Rough figures, taken from calculations and perturbed at random

Calculations on Ge substituting for Si paired with a vacancy on the Si site in 4H-SiC with approximate HSE06 (remark: Ge_Si–v_Si can rearrange into a lower defect; v_Si can rearrange into a lower defect) yield a complex binding energy with E_F at mid-gap of 0.09 eV.

Calculations on the Mo monovacancy immediately neighbouring Cl occupying one S site in 2H-MoS2 (space group P63/mmc) with approximate HSE06 yield an energy released by the reaction Cl_S(0) + v_Mo(-2) → Cl_S–v_Mo(-2) of 2.35 eV.

With approximate HSE06, we obtain for the C_i-C_i pair in diamond an energy lowering upon pairing, C_i(-1) + C_i(0) → C_i–C_i(-1) of 6.49 eV.

Calculations on the nearest-neighbour configuration of one H atom in an interstitial position and N on the O sublattice in monoclinic HfO2 with approximate HSE06 (remark: the host may rearrange around N_O–H_i(+6); N_O–H_i(+6) may not be converged; the host may rearrange around N_O–H_i(+5); N_O–H_i(+5) may not be converged) yield a ε(+6/+5) above the valence band maximum of 0.52 eV.

With approximate r2SCAN, we obtain for the Si_Ru–V_Ru complex in Ru (space group P63/mmc) (hcp) an energy barrier for diffusion (excluding formation) (in all three dimensions) of 2.25 eV.

Calculations on the nearest-neighbour pair of a single Mn interstitial and one Ga atom in place of a host Si atom in silicon with approximate HSE06 yield a fixed-charge binding energy for Ga_Si(-1) + Mn_i(+1) → Ga_Si–Mn_i(0) of 0.83 eV.

With approximate HSE06, we obtain for an empty O lattice site next to Sn occupying one Zn site in wurtzite ZnO a binding energy (positive if they attract) (between neutral defects) of 0.66 eV.

Calculations on lanthanum at a zirconium site paired with a strontium atom occupying a hafnium site in Hf0.5Zr0.5O2 in hafnia's polar orthorhombic form, with Hf and Zr in alternate (001) planes with approximate HSE06 yield a ε(-1/-3) − E_V of 1.39 eV.

With approximate HSE06, we obtain for a vacancy left by a missing O atom paired with Hf at a site normally held by In at nearest-neighbour distance in crystalline InGaZnO4, with Ga and Zn ordered in rows a charge-neutral pair binding energy of 0.18 eV.

Calculations on a nearest-neighbor pair of silicon at an aluminum site and calcium on the lanthanum site in rhombohedral LaAlO3 (space group R-3c) with approximate HSE06 yield a binding energy of the complex formed via Ca_La(-1) + Si_Al(+1) → Ca_La–Si_Al(0) of 0.22 eV.

Calculations on a complex of Ca in place of one Al atom and Cl in place of one O atom in α-Al2O3 (space group R-3c) with approximate HSE06 yield a E_B (neutral) of 8.14 eV.

Calculations on Cu at a Ga site paired with Zn on the Ga site in zinc-blende GaAs with approximate HSE06 yield a thermodynamic -1/-2 level above the valence band of 0.37 eV.

Calculations on a Si vacancy next to an extra, interstitial F atom in zinc-blende SiGe (space group F-43m) (an ordered alloy) with approximate HSE06 (remark: v_Si–F_i(-1) can rearrange into a lower defect; v_Si–F_i(-2) can rearrange into a lower defect) yield a -1/-2 transition level relative to the CBM (downward) of 0.05 eV.

With approximate HSE06, we obtain for the first-neighbour pair formed by a single Al atom replacing Ti and F occupying one O site in tetragonal SrTiO3 (remark: sensitive to the host's soft mode; the perfect host can distort, which the reference lacks) a binding energy (positive if they attract) (between neutral defects) of 3.2 eV.

Calculations on a V_N vacancy in wurtzite GaN (space group P63mc) with approximate HSE06 (remark: at or just beyond a band edge in HSE06) yield a 0/-1 charge-state transition energy above the VBM of 3.03 eV.

Calculations on an O vacancy in α-quartz SiO2 with approximate HSE06 yield a E(+2/0) − E_VBM of 2.65 eV.

With approximate HSE06, we obtain for the C_O-C_O pair in bixbyite In2O3 (remark: C_O–C_O(+8) is lower with its parts further apart; C_O–C_O(+8) may not be converged; C_O–C_O(+6) may not be converged; a level of C_O–C_O may be missing) a ε(+8/+6) referenced to the valence band edge of -0.19 eV.

With approximate HSE06, we obtain for the Ta_Sn-Zn_Sn complex in tetragonal rutile SnO2 a transition level above valence band (0/-1) of 1.19 eV.

With approximate HSE06, we obtain for carbon replacing a silicon atom next to hafnium substituting for silicon in beta-Si3N4 an energy lowering upon pairing, C_Si(-2) + Hf_Si(0) → C_Si–Hf_Si(-2) of 1.85 eV.

With approximate r2SCAN, we obtain for In atom at an interstitial site carrying total charge +3 in Y2O3 (space group Ia-3) (bixbyite) a hopping barrier for long-range diffusion (in all three dimensions) of 1.34 eV.

With approximate HSE06, we obtain for the interstitial Ag atom, q = +1 in Y3Al5O12 (garnet) a long-range migration barrier (in all three dimensions) of 0.57 eV.

With approximate HSE06, we obtain for the -1 state of vacancy-assisted Sc on Zn sites (with V_Zn) in zinc-blende ZnSe a kinetic barrier to long-range diffusion (in all three dimensions) of 1.51 eV.

Calculations on O on the As sublattice next to the V_As defect in B3 AlAs with approximate HSE06 (remark: the host may rearrange around O_As–v_As(-1); O_As–v_As(-2) can rearrange into a lower defect; O_As–v_As can rearrange into a lower defect; at or just beyond a band edge in HSE06) yield a transition level above valence band (-1/-2) of 2.26 eV.

Calculations on N migration by the vacancy mechanism in SnO (space group P4/nmm) (tetragonal, on O's site, paired with a vacancy of O, charge +1) with approximate r2SCAN yield a migration barrier (within the (0 0 1) plane) of 1.32 eV.